Machine-learning estimates, not calculations

With ML-HSE06, we obtain for arsenic at the silicon position paired with sulfur at the carbon position in 4H-SiC a binding energy (positive if they attract) (As_Si(+1) + S_C(0) → As_Si–S_C(+1)) of 1.05 eV.
Calculations on boron at the silicon position paired with beryllium at the silicon position in α-quartz SiO<sub>2</sub> in P3<sub>2</sub>21 with ML-HSE06 yield a binding energy (positive if they attract) (B_Si(-1) + Be_Si(-2) → B_Si–Be_Si(-3)) of -2.03 eV.
With ML-HSE06, we obtain for selenium at the oxygen position paired with titanium at the hafnium position in monoclinic HfO<sub>2</sub> in P2<sub>1</sub>/c a binding energy (positive if they attract) (Fermi level at the host's own trapped hole's level) of 0.34 eV.
With ML-HSE06, we obtain for gallium at the zinc position paired with a zinc monovacancy in ZnTe a binding energy (positive if they attract) (Fermi level at the valence band's top) of 0.26 eV.
With estimated HSE06, we obtain for tin on a lattice site paired with zinc on a lattice site in C in Fd-3m a binding energy (positive if they attract) (Sn_C(0) + Zn_C(0) → Sn_C–Zn_C(0)) of 3.9 eV.
With ML-estimated HSE06, we obtain for oxygen on a lattice site paired with phosphorus on a lattice site in Ge a binding energy (positive if they attract) (O_Ge(-2) + P_Ge(+1) → O_Ge–P_Ge(-1)) of 1.41 eV.
Calculations on iodine at the oxygen position paired with lithium at the aluminum position in alpha-Al<sub>2</sub>O<sub>3</sub> in R-3c with estimated HSE06 yield a binding energy (positive if they attract) (between neutral defects) of 8.94 eV.
With surrogate HSE06, we obtain for cadmium at the gallium position paired with zirconium at the gallium position in GaP a binding energy (positive if they attract) (Fermi level at the conduction band's bottom) of 0.03 eV.
With surrogate HSE06, we obtain for hafnium at the silicon position paired with strontium at the silicon position in beta-Si<sub>3</sub>N<sub>4</sub> in P6<sub>3</sub>/m a binding energy (positive if they attract) (Fermi level at mid-gap) of 0.31 eV.
Calculations on the iron interstitial paired with the hydrogen interstitial in cubic Y<sub>2</sub>O<sub>3</sub> with ML-estimated HSE06 yield a binding energy (positive if they attract) (Fe_i(0) + H_i(+1) → Fe_i–H_i(+1)) of 0.6 eV.
Calculations on calcium at the zirconium position paired with rhenium at the silicon position in zircon-type ZrSiO<sub>4</sub> with surrogate HSE06 yield a binding energy (positive if they attract) (Ca_Zr(-2) + Re_Si(0) → Ca_Zr–Re_Si(-2)) of 0.28 eV.
Calculations on copper at the titanium position paired with the chromium interstitial in rutile (TiO<sub>2</sub>) with ML-HSE06 yield a binding energy (positive if they attract) (Cu_Ti(+1) + Cr_i(+3) → Cu_Ti–Cr_i(+4)) of 0.51 eV.
With surrogate HSE06, we obtain for Si on Se's site next to Ti on Zn's site in zinc-blende ZnSe in F-43m a binding energy (positive if they attract) (Fermi level at the valence band's top) of 0.17 eV.
With estimated HSE06, we obtain for Nb on Zn's site next to S on O's site in wurtzite ZnO in P63mc a binding energy (positive if they attract) (Nb_Zn(+1) + S_O(0) → Nb_Zn–S_O(+1)) of 0.01 eV.
With surrogate HSE06, we obtain for magnesium at the titanium position paired with the chromium interstitial in tetragonal SrTiO<sub>3</sub> in I4/mcm a binding energy (positive if they attract) (Mg_Ti(-2) + Cr_i(+2) → Mg_Ti–Cr_i(0)) of 0.46 eV.
With surrogate HSE06, we obtain for sulfur on a lattice site paired with the cobalt interstitial in Si a binding energy (positive if they attract) (S_Si(0) + Co_i(0) → S_Si–Co_i(0)) of 0.98 eV.
With surrogate HSE06, we obtain for the hydrogen interstitial paired with the lithium interstitial in GaAs a binding energy (positive if they attract) (H_i(-1) + Li_i(+1) → H_i–Li_i(0)) of 0.8 eV.
With ML-estimated HSE06, we obtain for lanthanum at the germanium position paired with interstitial germanium in α-quartz GeO<sub>2</sub> in P3<sub>1</sub>21 a binding energy (positive if they attract) (La_Ge(-1) + Ge_i(+2) → La_Ge–Ge_i(+1)) of 2.38 eV.
Calculations on lanthanum at the beryllium position paired with tungsten at the beryllium position in bromellite (BeO) with ML-estimated HSE06 yield a binding energy (positive if they attract) (La_Be(+1) + W_Be(+2) → La_Be–W_Be(+3)) of -1.08 eV.
With ML-HSE06, we obtain for hafnium at the aluminum position paired with interstitial aluminum in AlN a binding energy (positive if they attract) (Hf_Al(0) + Al_i(0) → Hf_Al–Al_i(0)) of 2.11 eV.
Calculations on As on Hf's site next to Li on Hf's site in HfZrO4 in Pc (an ordered alloy) with ML-predicted HSE06 yield a binding energy (positive if they attract) (As_Hf(-1) + Li_Hf(-3) → As_Hf–Li_Hf(-4)) of 0.01 eV.
Calculations on Ni on Zr's site next to interstitial Co in monoclinic ZrO2 in P21/c with estimated HSE06 yield a binding energy (positive if they attract) (Ni_Zr(-2) + Co_i(-1) → Ni_Zr–Co_i(-3)) of 0.87 eV.
With surrogate HSE06, we obtain for molybdenum at the gallium position paired with yttrium at the gallium position in monoclinic Ga<sub>2</sub>O<sub>3</sub> a binding energy (positive if they attract) (Mo_Ga(+1) + Y_Ga(0) → Mo_Ga–Y_Ga(+1)) of 0.06 eV.
With estimated HSE06, we obtain for silicon at the tin position paired with tantalum at the tin position in rutile SnO<sub>2</sub> a binding energy (positive if they attract) (between neutral defects) of 0.21 eV.